# Values estimated by a neural network for real and hypothetical materials (not first-principles results)

Task: estimate the ML-r2SCAN+rVV10 result for amorphous BHfSiMgOx (B:Hf:Si:Mg = 60:23:12:5) (remark: a learned potential made the glass).
Answer: Young's modulus 63 GPa

Q: What does ML-r2SCAN+rVV10 give for amorphous Ge3Te63Se34 (remark: a learned potential made the glass)?
A: The Young's modulus is 17.5 GPa.

Q: What does ML-r2SCAN+rVV10 give for amorphous BHfOx (B:Hf = 71:29) (remark: a learned potential made the glass)?
A: The Young's modulus is 65 GPa.

Q: What does ML-r2SCAN+rVV10 give for amorphous Mo94La6 oxide (remark: a learned potential made the glass)?
A: The Young's modulus is 41.2 GPa.

Task: estimate the ML-r2SCAN+rVV10 result for amorphous Si-B-O-N (cation ratio Si:B = 80:20, N/(N+O) = 0.57) (remark: a learned potential made the glass).
Answer: Young's modulus 159 GPa

Task: estimate the ML-r2SCAN+rVV10 result for Hf–Ga–Sb glass (73 at.% Hf, 19 at.% Ga and 8 at.% Sb) (remark: a learned potential made the glass).
Answer: Young's modulus 106 GPa

Task: estimate the ML-r2SCAN+rVV10 result for amorphous Sb11Ga3Se86 (remark: a learned potential made the glass).
Answer: Young's modulus 14.5 GPa

Q: What does ML-r2SCAN+rVV10 give for amorphous ZrMgTaHfOx (Zr:Mg:Ta:Hf = 73:11:8:8) (remark: a learned potential made the glass)?
A: The Young's modulus is 137 GPa.

Task: estimate the ML-r2SCAN+rVV10 result for amorphous Hf-B-O-N (cation ratio Hf:B = 74:26, N/(N+O) = 0.13) (remark: a learned potential made the glass).
Answer: Young's modulus 136 GPa

Task: estimate the ML-r2SCAN+rVV10 result for amorphous BaSiOx (Ba:Si = 53:47) (remark: a learned potential made the glass).
Answer: Young's modulus 50.6 GPa

Task: estimate the ML-r2SCAN+rVV10 result for amorphous W–Si–Te–S (6 at.% W, 53 at.% Si, 30 at.% Te and 11 at.% S) (remark: a learned potential made the glass).
Answer: Young's modulus 41.2 GPa

Q: What does ML-r2SCAN+rVV10 give for amorphous Li-Y-B-O-N (cation ratio Li:Y:B = 73:24:3, N/(N+O) = 0.43) (remark: a learned potential made the glass)?
A: The Young's modulus is 79 GPa.